# Output of a DFT surrogate for real and hypothetical materials (not calculations)

Calculations on K₂HAsO₄·H₂O in P-1 with ML-r2SCAN yield an ε(0) of 6.1. Calculations on CsRb3CrMo3O14 in P212121 with ML-r2SCAN yield an ε(0) of 7. Calculations on SnCl(ClH) in Pnma with ML-r2SCAN+U and HSE06 yield an ε(0) of 20. Calculations on ScLaSr₃N₄ in P1 with ML-r2SCAN yield an ε(0) of 21. Calculations on MoAgSr₂O₆ in P2₁/c with ML-r2SCANh yield an ε(0) of 35. With ML-r2SCAN and r2SCAN+rVV10, we obtain for BaC2O4 in P-1 an ε(0) of 6.3. With ML-r2SCAN, we obtain for Zn2GeSiP4 in I-4 an ε(0) of 12. Calculations on NiMgPr₂O₆ in P2₁/m with ML-r2SCAN yield an ε(0) of 22. With ML-r2SCAN+U and HSE06, we obtain for Li₂PdS₂O₈ in P2₁/c an ε(0) of 4.9. Calculations on Mg2AuAlO4 in P2/m with ML-r2SCAN and r2SCAN+rVV10 yield an ε(0) of 10. With ML-r2SCAN+U and HSE06, we obtain for CaFeV2O7 in P-1 an ε(0) of 13. Calculations on InAlCa₃P₄ in R32 with ML-r2SCAN yield an ε(0) of 17.